1. AgBS2 (space group P21): ML-r²SCAN largest shear piezoelectric strain coefficient 23.3 pC/N
2. TaH4CdBr3 (space group C2/m): ML-HSE06 optical birefringence 0.192
3. HfSc4Al4Ni4Rh3 (space group I-4m2): ML-r²SCAN electronic density of states at the Fermi level N(E_F) 0.519 per eV per atom
4. Ba2Si5N8 (space group Pmn21), interstitial Mg atom (Mg(i)): ML-r2SCAN, against HSE06's band edges ionization energy of the deepest defect level, measured from the nearer band edge 1.02 eV
5. SrCaCdSb2 (space group Cmc21): ML-r2SCAN+rVV10 and r2SCAN Fröhlich coupling constant α for holes 0.60
6. AuHf3Rh4 (space group Pm): ML-r²SCAN speed of sound (longitudinal) 4.34 km s⁻¹
7. La2Sc2AlZnN4 (space group P3m1): ML-r²SCAN real part of the dielectric constant at a wavelength of 633 nm 1.4
8. Yb4GaGe3 (space group Pmm2): ML-r²SCAN ρλ along the most favorable axis 17.7 ×10⁻¹⁶ Ω m²
9. amorphous B75N13Sn12 at 1.885 g/cm³: ML-r2SCAN+rVV10 (remark: a learned potential made the glass; the potential biases the coordination) mean coordination number ⟨r⟩ 4.5
10. LaNiZn2 (space group Cmcm): ML-r²SCAN elastic stiffness C13 68 GPa
11. tetragonal TaNi2 (110)/tetragonal ZnSnAs2 (101) contact: ML-r2SCAN+rVV10 with HSE06 band edges (remark: this method failed a lab check) Schottky barrier Φ_p 0.34 eV
12. Ca2Pd3Ge2 (space group Pmma): ML-r²SCAN imaginary part of the dielectric function at 633 nm 15.3
13. Ti8MoSi2 (space group C2/m): ML-r²SCAN D(E_F) 0.77 per eV per atom
14. trigonal Ag2F (10-10) on a cubic BeSe (110) substrate: ML-r2SCAN+rVV10 shortest distance across the interface 1.56 Å
15. tetragonal Sn (100) on an orthorhombic TaB (010) substrate: ML-r2SCAN+rVV10 contact potential difference Φ(Sn) − Φ(TaB) -0.26 eV
16. Fe4Co9Sb2Pd2 (space group P2/m): ML-r²SCAN imaginary part of the dielectric function at 633 nm 23.1
17. AlCo8 (space group I4/mmm): ML-r²SCAN elastic stiffness C44 144.6 GPa
18. ordered Ta0.5Nb2.5Rh (space group P-4m2): ML-r²SCAN bulk-to-shear modulus ratio 2.16
19. Mg2Rh3As (space group R-3m): ML-r²SCAN zero-point energy 33.3 meV per atom
20. K2(NH3)2C2 (space group C2/m): ML-r²SCAN F_vib including zero-point energy at 50 K 183.8 meV per atom
21. MgB6O10 (space group P21/c), neutral B vacancy, B-rich: ML-r²SCAN ΔM_net 0.98 μ_B
22. Ba3V2Se8 (space group R-3m): ML-HSE06 optical birefringence 0.089
23. Ra3LaFe2O9 (space group P-3m1): ML-r2SCAN+U mean acoustic wave velocity 3.04 km s⁻¹
24. CsAl(CO3)2 (space group R-3): ML-r²SCAN estimated smallest direct band-gap energy E_g,dir 5.44 eV